A fitted model's guesses (not simulated directly)

When Mg2NiMoO6 (C2/m) is calculated with ML-r2SCAN+U, the log moment slope with log volume is 0.03.
When Ca2IrO4 (Cmmm) is calculated with ML-r²SCAN, the log moment slope with log volume is 0.15.